According to ML-r2SCAN with HSE06 band edges, Ta3Sn/β-Ga2O3(001) (remark: this method failed a lab check) has an n-type Schottky barrier height of 0.17 eV.
According to ML-r2SCAN with HSE06 band edges, Pt7Cu/Ga2AsP(001) (remark: this method failed a lab check) has an n-type Schottky barrier height of 1.12 eV.
According to ML-r2SCAN with HSE06 band edges, V3Sn/N-terminated diamond(110) (remark: this method failed a lab check) has an n-type Schottky barrier height of 2.64 eV.
According to ML-r2SCAN with HSE06 band edges, PtSi/AlN(000-1) (remark: this method failed a lab check) has an n-type Schottky barrier height of 2.26 eV.
According to ML-r2SCAN with HSE06 band edges, MgGa2 on InP(001) (remark: this method failed a lab check) has an n-type Schottky barrier height of 0.18 eV.
At the ML-r2SCAN with HSE06 band edges level, LaH2/Ge(110) (remark: this method failed a lab check) shows an n-type Schottky barrier height of 0.53 eV.
According to ML-r2SCAN with HSE06 band edges, EuSi2/AlN(0001) (remark: this method failed a lab check) has an n-type Schottky barrier height of 1.80 eV.
According to ML-r2SCAN with HSE06 band edges, Ti2Pd/SiGe(110) (remark: this method failed a lab check) has an n-type Schottky barrier height of 0.55 eV.
According to ML-r2SCAN with HSE06 band edges, EuSi2 on F-terminated diamond(110) (remark: this method failed a lab check) has an n-type Schottky barrier height of 0.56 eV.
At the ML-r2SCAN with HSE06 band edges level, TaB on AlN(000-1) (remark: this method failed a lab check) shows an n-type Schottky barrier height of 1.90 eV.
At the ML-r2SCAN with HSE06 band edges level, Hf5Sn3/Si(100), with interfacial S (remark: this method failed a lab check) shows an n-type Schottky barrier height of 0.30 eV.
According to ML-r2SCAN with HSE06 band edges, TiCu2Al/diamond(100) (remark: this method failed a lab check) has an n-type Schottky barrier height of 4.10 eV.
According to ML-r2SCAN with HSE06 band edges, Ni2In/BP(001) (remark: this method failed a lab check) has an n-type Schottky barrier height of 1.31 eV.
According to ML-r2SCAN with HSE06 band edges, La5Si3/β-Ga2O3(-201) (remark: this method failed a lab check) has an n-type Schottky barrier height of -0.26 eV.
At the ML-r2SCAN with HSE06 band edges level, IrSn2/Si(100), with interfacial S (remark: this method failed a lab check) shows an n-type Schottky barrier height of 0.55 eV.
According to ML-r2SCAN with HSE06 band edges, Zr5Te4 on Si(001) (remark: this method failed a lab check) has an n-type Schottky barrier height of 0.36 eV.